Surrogate-model predictions

According to ML-r2SCAN+rVV10, fcc Al(111) grown on cubic Fe(100) has a W_sep of 4.31 J/m2.
According to ML-r2SCAN+rVV10, tetragonal MoO2(101) grown on fluorite CaF2(110) (remark: this method failed a lab check: work of separation) has a W_sep of 1.28 J/m2.
According to ML-r2SCAN+rVV10, Pm-3m TiTc(100) on P-31c Ti6O(10-10) has a W_sep of 5.52 J/m2.
According to ML-r2SCAN+rVV10, CsCl-type YbIn(110) grown on tetragonal Hf3Si2(100) has a W_sep of 2.37 J/m2.
According to ML-r2SCAN+rVV10, hexagonal Ru(0001) grown on cubic CdTe(110) (remark: this method failed a lab check: work of separation) has a W_sep of 1.61 J/m2.
At the ML-r2SCAN+rVV10 level, tetragonal MnGa(001) grown on D0a TaNi3(010) shows a W_sep of 4.5 J/m2.
At the ML-r2SCAN+rVV10 level, cubic MgAl2O4(100) grown on tetragonal InGaAs2(100) [zincblende (110)] shows a W_sep of 1.17 J/m2.
According to ML-r2SCAN+rVV10, α-Ti3AlC2(0001) grown on monoclinic Ga4GeO8(001) (remark: this method failed a lab check: work of separation) has a W_sep of 4.23 J/m2.